{"compound": "Fe4Ga", "space_group": "P-421c", "system": "(201) surface", "method": "ML-r2SCAN+rVV10", "work function [eV]": 4.34}
{"compound": "cubic NaF(100) on GaSe(0001) [P63/mmc]", "method": "ML-r2SCAN+rVV10", "remark": "this method failed a lab check", "work of separation [J/m²]": 0.22}
{"compound": "intermetallic CaZn11Cu10", "space_group": "Im-3m", "system": "(001) face", "method": "ML-PBEsol", "work function [eV]": 3.71}
{"compound": "orthorhombic La2TiO5", "system": "(101) face, from the bulk band edges", "method": "ML-HSE06", "ionization potential [eV]": 6.48}
{"compound": "Tl3AcAs2O6", "space_group": "P-3m1", "method": "ML-r2SCAN", "formation energy [eV/atom]": -1.66}
{"compound": "amorphous As71S22Sr7 oxide", "method": "ML-r2SCAN", "remark": "a learned potential made the glass", "predicted gap with tail states [eV]": 3.25}
{"compound": "PtFeTi3Mo17Te39", "space_group": "P1", "method": "ML-r2SCAN", "predicted band gap [eV]": 0.00}
{"compound": "Y4Ta4GaAuC7", "space_group": "P1", "method": "ML-r2SCAN", "plasma frequency [eV]": 2.34}